rubidium perrhenate (No. 6) was studied in ML-r²SCANh (remark: without LO-TO splitting), where its highest-frequency Γ mode without LO–TO splitting equals 1006 cm^-1.
Within ML-DFT-r2SCAN, a dilute Ga impurity in elemental manganese (No. 213) is found to have an impurity solution energy relative to its pure element of -0.62 eV.
GaAlSe3 (No. 164) was studied in ML-r²SCAN+rVV10, where its average electron effective mass equals 0.28 m_e.
Within ML-r²SCAN+rVV10, R-3m Bi(0001)/P-6m2 MoC(10-10) (remark: this method failed a lab check) is found to have a work of separation per unit area of 1.13 J/m^2.
the junction between GaAs and Al0.5Ga0.5As0.75Sb0.25 grown on ZnSe0.75Te0.25(110) was studied in ML-HSE06 with spin–orbit coupling (remark: this method failed a lab check), where its Ec(Al0.5Ga0.5As0.75Sb0.25) - Ec(GaAs) equals 0.60 eV.
HfSi on AlN(000-1) was studied in ML-r²SCAN with HSE06 band edges (remark: this method failed a lab check), where its electron Schottky barrier equals 2.23 eV.
LiHg2InS4 (No. 82) was studied in ML-r²SCAN+rVV10, where its shear modulus μ equals 15.4 GPa.
Within an ML model of the study of a defect (r²SCAN, against HSE06's band edges), a hydrogen interstitial defect (H_i) in NaLiZnGeO4 (No. 82) (remark: further charges may be stable) is found to have a defect formation energy at mid-gap under the most favorable growth conditions of 0.56 eV.
Within ML-DFT-r2SCAN, the (0001) surface of FeSn2Ge (P-3m1) is found to have a WF of 4.38 eV.
Within ML-r²SCAN with HSE06 band edges, a vacancy on the oxygen sublattice (VO) in Sr2ZrO4 (No. 55) (remark: further charges may be stable) is found to have a (0/+) donor level above the valence band of 4.13 eV.
La3TbV2Cu2Se8 (No. 74) was studied in ML-DD-r²SCANH with spin-orbit coupling (remark: 4f levels left out), where its estimated band gap equals 1.26 eV.
Within ML-r²SCAN+rVV10, MgP2Se4 (R-3m) is found to have a mh* of 0.71 m_e.